Machine-learning estimates, not calculations

We ran ML-estimated r2SCAN+rVV10 on Fm-3m Cu(100) on R-3m Y2C(10-14) and found that its work of separation W_sep is 2.26 J m⁻². We ran ML-estimated r2SCAN+rVV10 on the GdSb(100) [Fm-3m]/V3B4(001) [Immm] interface and found that its work of separation W_sep is 2.77 J m⁻². When the Zn3P2(001) [P42/nmc]/PbClF(001) [P4/nmm] interface is calculated with ML-estimated r2SCAN+rVV10, the work of separation W_sep is 0.47 J m⁻². When K(110) deposited on CrB-structured YSi(010) is calculated with ML-estimated r2SCAN+rVV10 (remark: this method has passed no lab check, and failed one on pairs that react), the work of separation W_sep is 0.56 J m⁻².